Machine-learning estimates, not calculations

crystal & theory & remark & work of separation [J/m^2] \\
\hline
Pd(001)/Sc-terminated aluminium diboride-type ScB₂(0001) stack & ML-predicted r²SCAN+rVV10 & this method has passed no lab check, and failed one on pairs that react & 5.24 \\
P63/mcm Hf5Si3(10-11) on P63/mmc CaIn2P2(10-10) & ML-predicted r²SCAN+rVV10 & this method failed a lab check: work of separation & 1.95 \\
film of cubic V₃Ge(100) on cubic Ni₃Ge(100) & ML-predicted r²SCAN+rVV10 & - & 4.87 \\
Im-3m Li(110) on P4/mmm FePt(001) & ML-predicted r²SCAN+rVV10 & - & 3.21 \\
film of cubic Ca₃SnO(100) on tetragonal SrHBr(001) & ML-predicted r²SCAN+rVV10 & - & 0.36 \\
film of C15 NdMg₂(111) on perovskite SrBiO₃(011) & ML-predicted r²SCAN+rVV10 & this method failed a lab check: work of separation & 4.53 \\
film of tetragonal Sn(100) on spinel ZnCr₂O₄(110) & ML-predicted r²SCAN+rVV10 & this method failed a lab check: work of separation & 1.19 \\
film of hexagonal Ti(0001) on tetragonal Ti₃Ge(101) & ML-predicted r²SCAN+rVV10 & - & 4.09 \\
Ru(0001)/FeB-type TiB(210) stack & ML-predicted r²SCAN+rVV10 & this method has passed no lab check, and failed one on pairs that react & 5.73 \\
film of cubic AuZn(110) on tetragonal Nb₂₁S₈(110) & ML-predicted r²SCAN+rVV10 & - & 3.57 \\
film of cubic MgPd(100) on hexagonal Zr(0001) & ML-predicted r²SCAN+rVV10 & - & 3.81 \\
film of L10 NbIr(101) on orthorhombic PtF₄(010) & ML-predicted r²SCAN+rVV10 & this method failed a lab check: work of separation & 5.01 \\
W(110)/fluorite-type NiSi₂(110) stack & ML-predicted r²SCAN+rVV10 & this method has passed no lab check, and failed one on pairs that react & 4.43 \\
film of trigonal MgBr₂(0001) on rhombohedral YOF(0001) & ML-predicted r²SCAN+rVV10 & - & 0.29 \\
film of orthorhombic W₂C(010) on tetragonal Mo₃B₂(100) & ML-predicted r²SCAN+rVV10 & - & 5 \\
film of cubic Ge(111) on tetragonal Ca₄As₂O(101) & ML-predicted r²SCAN+rVV10 & - & 1.26 \\